Note: every value here is a machine-learned estimate of the named method's result; none was calculated or measured. Some random noise has been added.

Applied to Cl on O's site next to interstitial Mn in rutile TiO2 (P42/mnm), ML-estimated DFT-HSE06 gives the binding energy Eb for neutral defects (> 0 is attractive) as -0.62 eV.
Estimated interfacial work of separation (both surfaces relaxed, impurity retained by the one that binds it more strongly) for the W(110)/B-terminated aluminium diboride-structured HfB2(0001) interface with C at a dose of 5.9e14 cm^-2 (remark: not checked against measurements) (ML-estimated DFT-r2SCAN): 3.19 J/m2.
[ML-estimated r²SCAN+rVV10] The relaxed work of separation (impurity left on the energetically preferred surface) for the TiAl(101)-on-HfO2(-111) (baddeleyite type) interface carrying an amount of S equivalent to 0.40 ML (remark: this method failed a lab check: a work of adhesion's change between two substrates) is 0.8 J/m2.
For the binding energy (neutral defects, positive if bound) of a pair made of a germanium vacancy defect and bromine substituting for silicon in zinc-blende Si₀.₅Ge₀.₅ (F4̄3m, alloy in an ordered configuration), ML-estimated DFT-HSE06 yields 2.86 eV.
Estimated E_bind (energy released on pairing) for neutral defects for an interstitial Ta atom next to an O vacancy in cubic yttrium oxide (Ia-3, no. 206) (ML-estimated DFT-HSE06): 1.67 eV.
The ML-estimated DFT-HSE06 value of the binding energy (neutral defects, energy cost of separating the pair) for a Bi_{Ga}-H_{i} pair in monoclinic Ga2O3 is 1.2 eV.
Turning to one Li atom in an interstitial position held at a vacancy decorated with one As on adjacent substitutional sites in diamond-cubic Ge (Fd-3m), the ML-estimated DFT-HSE06 attachment energy (one extra neutral interstitial joining a neutral cluster, positive if bound) amounts to about 1.5 eV.
